Estimated by a model fitted to DFT

Task: estimate the ML-estimated r2SCAN+rVV10 result for the NiAl (110)/InSe (0001) [P-6m2] interface (remark: this method failed a lab check: work of separation).
Answer: work of separation 0.35 J/m²

Task: estimate the ML-estimated r2SCAN+rVV10 result for the Rb2PtCl6 (110)/ZrS3 (001) interface.
Answer: work of separation 0.17 J/m²

Q: What does ML-estimated r2SCAN+rVV10 give for P213 PtAl(100) on I4/mmm MoSi2(001)?
A: The work of separation is 2.72 J/m².

Q: What does ML-estimated r2SCAN+rVV10 give for the Co2Al9 (001)/SrS (100) interface (remark: this method failed a lab check: work of separation)?
A: The work of separation is 0.98 J/m².

Q: What does ML-estimated r2SCAN+rVV10 give for the TaSi2 (0001)/fcc Co (111) interface?
A: The work of separation is 4.53 J/m².

Q: What does ML-estimated r2SCAN+rVV10 give for Pm-3m LaZn(100) on Cmcm Hf3AlN(001)?
A: The work of separation is 2.74 J/m².

Task: estimate the ML-estimated r2SCAN+rVV10 result for the AgScSe2 (10-12)/AlGaN2 (100) [wurtzite (11-20)] interface.
Answer: work of separation 1.19 J/m²

Q: What does ML-estimated r2SCAN+rVV10 give for the Mg2Si (110)/Ag3PS4 (100) interface?
A: The work of separation is 1.22 J/m².

Q: What does ML-estimated r2SCAN+rVV10 give for the ZrB12 (110)/YB12 (110) interface?
A: The work of separation is 6.28 J/m².

Task: estimate the ML-estimated r2SCAN+rVV10 result for the NdSe (100)/Ti2N (110) interface.
Answer: work of separation 2.09 J/m²

Q: What does ML-estimated r2SCAN+rVV10 give for Sb(0001) on SnO2(100) (rutile structure) (remark: this method failed a lab check: a work of adhesion's change between two substrates)?
A: The work of separation is 0.46 J/m².

Task: estimate the ML-estimated r2SCAN+rVV10 result for the AgMg (110)/OsB2 (110) (ruthenium diboride type) interface (remark: this method has passed no lab check, and failed one on pairs that react).
Answer: work of separation 2.72 J/m²

Q: What does ML-estimated r2SCAN+rVV10 give for Mg(0001) on WO2(111) (tugarinovite structure) (remark: this method has passed no lab check, and failed one on pairs that react)?
A: The work of separation is 1.54 J/m².

Task: estimate the ML-estimated r2SCAN+rVV10 result for the Y4C5 (010)/Sr2Ru3O10 (100) interface.
Answer: work of separation 3.87 J/m²

Task: estimate the ML-estimated r2SCAN+rVV10 result for the Gd2BiO2 (001)/YScO3 (001) interface (remark: this method failed a lab check: work of separation).
Answer: work of separation 1.82 J/m²

Q: What does ML-estimated r2SCAN+rVV10 give for the Hf (10-10)/V3Sb (100) interface?
A: The work of separation is 4.23 J/m².

Task: estimate the ML-estimated r2SCAN+rVV10 result for the Ag2ZnSiS4 (010)/GdNbO4 (22-1) interface.
Answer: work of separation 0.96 J/m²

Q: What does ML-estimated r2SCAN+rVV10 give for Pnma PdSi(011) on Cmc21 Si2N2O(100) (remark: this method failed a lab check: work of separation)?
A: The work of separation is 2.41 J/m².

Task: estimate the ML-estimated r2SCAN+rVV10 result for the Al (100)/NiSb (10-10) interface.
Answer: work of separation 1.38 J/m²

Task: estimate the ML-estimated r2SCAN+rVV10 result for the PtTe (0001)/Ru2Si (001) interface.
Answer: work of separation 1.57 J/m²

Q: What does ML-estimated r2SCAN+rVV10 give for Cmcm TaB(010) on Cmc21 MoP2(010)?
A: The work of separation is 3.86 J/m².

Task: estimate the ML-estimated r2SCAN+rVV10 result for the TiSi2 (021) [Cmcm]/ZrS3 (001) interface (remark: this method failed a lab check: work of separation).
Answer: work of separation 0.84 J/m²

Q: What does ML-estimated r2SCAN+rVV10 give for the Y2C (0001)/Dy (10-10) interface?
A: The work of separation is 1.69 J/m².

Task: estimate the ML-estimated r2SCAN+rVV10 result for the YPt3 (111)/MgPd (111) interface.
Answer: work of separation 2.84 J/m²